Estimated by a model fitted to DFT

{"compound": "RuO2 (110) [P42/mnm]/Nb3B2 (100) [P4/mbm]", "method": "ML-r²SCAN+rVV10", "work of separation [J/m²]": 5.01}
{"compound": "AcH2 (111) [Fm-3m]/Fe3Al (111) [Fm-3m]", "method": "ML-r²SCAN+rVV10", "work of separation [J/m²]": 2.53}
{"compound": "Ti3O (10-10) [P-31c]/ScSi (010) [Cmcm]", "method": "ML-r²SCAN+rVV10", "work of separation [J/m²]": 2.36}
{"compound": "P-62m Pt2Ge(10-11) on Pm-3m LaPb3(100)", "method": "ML-r²SCAN+rVV10", "work of separation [J/m²]": 2.46}